Machine-learning estimates, not calculations

[ML-predicted r2SCAN+rVV10] Fm3̄m Co(111) on a Pm3̄m TbMg(100) substrate: work of interfacial separation = 3.25 J/m²
[ML-predicted r2SCAN+rVV10] Pnma PtSi(101) on an I4/mmm Bi₂O₂Se(101) substrate (remark: this method failed a lab check: work of separation): work of interfacial separation = 0.93 J/m²
[ML-predicted r2SCAN+rVV10] Pnma NiSi(011) on a Cmc2₁ MoP₂(010) substrate: work of interfacial separation = 2.84 J/m²
[ML-predicted r2SCAN+rVV10] Pnma MoO₃(100) on a Pm3̄m KMgF₃(110) substrate: work of interfacial separation = 0.2 J/m²
[ML-predicted r2SCAN+rVV10] Fm-3m TbTe(100) on P63/mmc Be(0001): work of interfacial separation = 1.3 J/m²
[ML-predicted r2SCAN+rVV10] P4/mmm TaRu(101) on a R3̄m RbLuS₂(101̄4) substrate (remark: this method failed a lab check: work of separation): work of interfacial separation = 1.43 J/m²
[ML-predicted r2SCAN+rVV10] P4/mmm BaNb₄O₆(001) on a P4₂/mnm V₈N(100) substrate: work of interfacial separation = 2.67 J/m²
[ML-predicted r2SCAN+rVV10] Fm-3m BaO(100) on P4mm BaTiO3(110): work of interfacial separation = 0.6 J/m²